Rough figures, taken from calculations and perturbed at random

We ran approximate HSE on S on O's site next to W on Hf's site in monoclinic HfO2 (P21/c) (remark: a level of S_O–W_Hf may be missing) and found that its binding energy of the complex for neutral pair from neutral constituents (energy released on pairing) is 1.05 eV.